## amorphous Hf51Cr33La16 oxide
ML-r2SCAN+rVV10 results
remark: a learned potential made the glass
formation energy relative to the pure elements: -3.20 eV/atom

## amorphous Si77W23 oxide
ML-r2SCAN+rVV10 results
remark: a learned potential made the glass
formation energy relative to the pure elements: -2.72 eV/atom

## amorphous Zr88Sr12 oxide
ML-r2SCAN+rVV10 results
remark: a learned potential made the glass
formation energy relative to the pure elements: -3.64 eV/atom

## amorphous Ni55B37Mo8
ML-r2SCAN results
remark: a learned potential made the glass
formation energy relative to the pure elements: -0.13 eV/atom

## melt-quenched amorphous Si<sub>0.69</sub>Sr<sub>0.28</sub>Hf<sub>0.03</sub>O<sub>1.72</sub>
ML-r2SCAN+rVV10 results
remark: a learned potential made the glass
formation energy relative to the pure elements: -3.13 eV/atom

## melt-quenched amorphous Zr<sub>0.55</sub>Al<sub>0.31</sub>Te<sub>0.14</sub>O<sub>1.845</sub>
ML-r2SCAN+rVV10 results
remark: a learned potential made the glass
formation energy relative to the pure elements: -3.16 eV/atom

## melt-quenched amorphous Si-N-H (33 at.% N and 22 at.% H, balance Si, density 2.895 g/cm³)
ML-r2SCAN+rVV10 results
remark: a learned potential made the glass
formation energy relative to the pure elements: -0.47 eV/atom

## melt-quenched amorphous Si<sub>0.81</sub>Zn<sub>0.19</sub>O<sub>1.81</sub>
ML-r2SCAN+rVV10 results
remark: a learned potential made the glass
formation energy relative to the pure elements: -2.76 eV/atom